Surrogate-model predictions

* Pm-3m TbMg(110)/R-3m Sr3V2O8(01-12) interface: ML-r2SCAN+rVV10 (remark: this method failed a lab check: work of separation) ideal work of separation 1.4 J m-2
* Cmc21 Si2N2O(100)/I41/amd ScPO4(110) interface: ML-r2SCAN+rVV10 ideal work of separation 1.9 J m-2